Compound; Symmetry; System; Method; Remark; Result
amorphous Zn0.5Y0.5O1.5N0.17 on 4H-SiC; -; -; ML-r2SCAN with hybrid band edges; "a learned potential made the glass; this method failed a lab check"; conduction-edge offset (Zn0.5Y0.5O1.5N0.17 relative to 4H-SiC) -0.6 eV
TiRh5P; P4/mmm; Ti and Rh on each other's sites, charge: 0; ML-r2SCAN meta-GGA; -; energy required to interchange two atoms on nearby lattice sites 1.7 eV
monoclinic intermetallic Ni3Lu4Bi8; Cc; -; ML-r2SCAN meta-GGA; -; shear modulus G 26 GPa
monoclinic B2O23Si8Zn4; C2/c; -; ML-r2SCAN meta-GGA; -; enthalpy of formation -2.6 eV atom⁻¹
MgBeSe2; I-42d; -; ML-DD-RSH-CAM with spin-orbit coupling; -; predicted band gap 4.2 eV
monoclinic HO5TiV; Cc; -; ML-r2SCAN+U; -; bulk modulus B 66 GPa
Ta3W/Al2O3 interface; -; -; ML-r2SCAN meta-GGA; a learned potential made the glass; ideal work of separation with unrelaxed surfaces 3.1 J m-2
amorphous SiO2/HfO2 with a mixed-oxide dipole layer (50% Li, 50% V); -; -; ML-r2SCAN meta-GGA; "a learned potential made the glass; this method failed a lab check; the HfO2 is largely crystalline"; ΔVth -0.72 V
orthorhombic ordered AgI0.25Cl0.75; Cmmm; neutral vacancy on the I sublattice (V_I), I-rich; ML-r2SCAN+rVV10; -; formation energy E_f 2.1 eV
Rh(100) contact to SnS monolayer; -; -; ML-r2SCAN+rVV10 with HSE06 band edges; this method failed a lab check; n-type Schottky barrier 0.6 eV
tetragonal CsCaTaO4 (cesium calcium tantalum oxide); I-4; substitutional Li impurity at the Ca site (Li_Ca); an ML model of the study of a defect (r2SCAN, against HSE06's band edges, with one trapped carrier's self-interaction removed); further charges may be stable; defect formation energy E_f (EF at midgap, most favorable chemical potentials) 0.5 eV
film of Al0.5Si0.5O0.39N0.91 on Si3Ge; -; -; ML-r2SCAN with hybrid band edges; "a learned potential made the glass; this method failed a lab check"; conduction-edge offset (Al0.5Si0.5O0.39N0.91 relative to Si3Ge) 1.8 eV
Li(110) on Y2Si2O7(110) (thortveitite structure); -; -; ML-r2SCAN+rVV10; this method failed a lab check; W_sep 1.0 J m-2
orthorhombic CsNaS (cesium sodium sulfide); Pnma; at 300 K; ML-r2SCAN meta-GGA; -; monoisotopic lattice thermal conductivity 1.1 W/m-K
Sn(100) contact to MoSi2N4 monolayer; -; -; ML-r2SCAN+rVV10 with HSE06 band edges; this method failed a lab check; n-type Schottky barrier 0.4 eV
monoclinic Ta2MoSe6 (tantalum molybdenum selenide); C2/m; -; ML-r2SCAN+rVV10; -; ħω_p 1.7 eV
TaB/Si(001) metal-semiconductor junction; -; -; ML-r2SCAN meta-GGA; -; interfacial energy γ 2.0 J m-2
triclinic Sn3Pb2Se15 (tin lead selenide); P1; at 300 K; ML-r2SCAN+rVV10; -; monoisotopic lattice thermal conductivity 0.5 W/m-K
tetragonal ordered BeSn0.5Si0.5P2; I-4; vacancy on the P sublattice (V_P); ML-HSE06 hybrid DFT; further charges may be stable; transition level ε(0/1-) measured from the VBM 1.5 eV
a-Si0.53La0.32Sr0.15O0.92N0.52; -; -; ML-r2SCAN meta-GGA; a learned potential made the glass; predicted energy gap including band tails 3.1 eV
trigonal Ga5O20P2Sb3; P3121; -; ML-r2SCAN meta-GGA; -; direction-averaged phonon thermal conductivity of the isotopically pure crystal at 300 K from the Boltzmann transport equation with r2SCAN 4 W/m-K
a-Si67Ta33 (2.428 g/cm3); -; -; ML-r2SCAN+rVV10; a learned potential made the glass; formation energy per atom (E_form) 0.1 eV atom⁻¹
tetragonal Zn2TiO4 (zinc orthotitanate); P4122; -; ML-HSE06 hybrid DFT; -; predicted band gap 4.2 eV
monoclinic CH5ClNO3PZn; P21/c; -; ML-r2SCAN meta-GGA; -; predicted band gap 5.5 eV